Surrogate-model predictions

According to surrogate HSE06, a nearest-neighbor pair of Sn substituting for W and a B_W substitution in 2H-WS2 (P63/mmc) has a binding energy (positive if they attract) (between neutral defects) of 0.57 eV. At the ML-predicted HSE06 level, S at a site normally held by O directly beside the Ca-on-Zr substitution in monoclinic ZrO2 shows a binding energy (positive if they attract) (Fermi level at the conduction band's bottom) of 0.29 eV. According to surrogate HSE06, the 1NN complex of C on the Si sublattice with one Y atom in place of a host Si atom in ZrSiO4 (I41/amd) has a binding energy (positive if they attract) (C_Si(-2) + Y_Si(-1) → C_Si–Y_Si(-3)) of 0.15 eV. According to estimated HSE06, interstitial Cl next to interstitial F in 4H-SiC has a pair binding energy at total charge +2 of 0.62 eV. According to ML-predicted HSE06, an extra, interstitial cobalt atom beside gallium on the titanium site in rutile TiO2 has a binding energy for Ga_Ti(-1) + Co_i(0) → Ga_Ti–Co_i(-1) of 0.26 eV. At the surrogate HSE06 level, the O interstitial directly beside Ta occupying one Al site in zinc-blende AlAs (F-43m) shows a binding energy when E_F lies at the conduction band's bottom of 0.36 eV. At the surrogate HSE06 level, the Be-on-Al substitution next to the Ti_Al substitutional defect in α-Al2O3 shows a defect-pair binding energy for Be_Al(+1) + Ti_Al(+1) → Be_Al–Ti_Al(+2) of -0.06 eV. At the ML-predicted HSE06 level, a nearest-neighbor pair of silicon substituting for hafnium and a silver atom occupying a hafnium site in monoclinic HfO2 shows a binding energy of the -2 complex of 1.08 eV. At the surrogate HSE06 level, P occupying one C site with a single O interstitial as its nearest neighbour in diamond shows a binding energy (positive if they attract) (P_C(+1) + O_i(-2) → P_C–O_i(-1)) of 3.23 eV. According to ML-estimated HSE06, a single Mg atom replacing Ti immediately neighbouring a single N interstitial in tetragonal SrTiO3 has a binding energy for Mg_Ti(-2) + N_i(+1) → Mg_Ti–N_i(-1) of 0.37 eV. At the ML-predicted HSE06 level, the nearest-neighbour pair of the P-on-O substitution and an interstitial Cu atom in α-quartz SiO2 shows a binding energy of the +1 complex of 1.23 eV. At the estimated HSE06 level, a complex of a B_Ge substitution and a N interstitial in diamond-cubic Ge (Fd-3m) shows a binding energy (positive if they attract) (B_Ge(-1) + N_i(+1) → B_Ge–N_i(0)) of 1.07 eV. According to estimated HSE06, the first-neighbour pair formed by Al on the Si sublattice and the Pd-on-Si substitution in silicon has a fixed-charge binding energy (q = -1) of 0.58 eV. At the surrogate HSE06 level, the Li_Cd substitutional defect directly beside the Cu-on-Cd substitution in cubic CdTe shows a binding energy with pair and constituents neutral of 0.13 eV. According to ML-HSE06, C substituting for S next to Lu substituting for Mo in molybdenite (MoS2) (P63/mmc) has a binding energy at E_F = the conduction band's bottom of -0.38 eV. At the estimated HSE06 level, the P_O-Si_Sn complex in rutile SnO2 (P42/mnm) shows a charge-neutral pair binding energy of 0.86 eV. According to ML-HSE06, the F_O-Re_In complex in bixbyite In2O3 (Ia-3) has a binding energy of the pair in charge state +2 of -0.41 eV. At the ML-estimated HSE06 level, Fe on Ga's site next to a vacancy of Ga in 3C-GaP shows a complex binding energy, Fe_Ga(0) + v_Ga(0) → Fe_Ga–v_Ga(0) of 0.32 eV. At the ML-estimated HSE06 level, Re occupying one B site with a single F interstitial as its nearest neighbour in bulk hexagonal BN shows a binding energy for Re_B(+2) + F_i(-1) → Re_B–F_i(+1) of 3.35 eV. According to estimated HSE06, the Mg_Ga-Cu_i complex in β-Ga2O3 has a complex binding energy, Mg_Ga(-1) + Cu_i(+1) → Mg_Ga–Cu_i(0) of 0.67 eV. According to estimated HSE06, the Mg_Ga-Y_Ga pair in wurtzite GaN has a binding energy for Mg_Ga(-1) + Y_Ga(0) → Mg_Ga–Y_Ga(-1) of 0.01 eV. At the surrogate HSE06 level, a single F interstitial with the Cu_i defect as its nearest neighbour in SiGe, ordered as zinc blende (the real alloy is random) shows a neutral binding energy of 1.66 eV. According to estimated HSE06, As on Si's site next to Te on N's site in β-Si3N4 has a pair binding energy (As_Si(-1) + Te_N(+1) → As_Si–Te_N(0)) of 1.88 eV. At the estimated HSE06 level, a single Ca atom replacing Y adjacent to Cl on the O sublattice in bixbyite Y2O3 shows an energy gain upon Ca_Y(-1) + Cl_O(0) → Ca_Y–Cl_O(-1) of 0.45 eV.